Neural-network predictions for materials that may not exist.

At the ML-r2SCAN level, an O vacancy in orthorhombic O10 Pb1 S3 (#60) (remark: further charges may be stable) shows a (+/0) level relative to the valence band maximum of 1.34 eV.

According to ML-r²SCAN+rVV10 with HSE06 band edges, Se on P's site in K5AuP2 (P63/mmc) (remark: further charges may be stable) has a (+/0) level relative to the valence band maximum of 1.14 eV.

According to ML-r²SCAN with HSE06 band edges, Er on La's site in La3SbO3 (C2/m) (remark: further charges may be stable; 4f levels left out) has a (+/0) level relative to the valence band maximum of 0.01 eV.

At the ML-r²SCAN with HSE06 band edges level, a substitutional Sr impurity at the Zn site in tetragonal Ba1 La2 S5 Zn1 (#140) (remark: further charges may be stable) shows a (+/0) level relative to the valence band maximum of 0.25 eV.

According to ML-r²SCAN with HSE06 band edges, a substitutional Pm impurity at the Zn site in rhombohedral Ga1 In1 O6 Zn3 (#160) (remark: further charges may be stable; 4f levels left out) has a (+/0) level relative to the valence band maximum of 2.77 eV.

At the ML-HSE06 level, a substitutional F impurity at the O site in tetragonal K2 O4 U1 (#139) (remark: further charges may be stable) shows a (+/0) level relative to the valence band maximum of 2.26 eV.

At the ML-HSE06 level, an Al antisite on the Na site in monoclinic Al1 Na1 O6 Si2 (#15) (remark: further charges may be stable) shows a (+/0) level relative to the valence band maximum of 5.53 eV.

According to ML-DD-RSH-CAM, a substitutional La impurity at the Sr site in orthorhombic Bi1 Mg1 Sb1 Sr2 (#36) (remark: further charges may be stable) has a (+/0) level relative to the valence band maximum of 1.25 eV.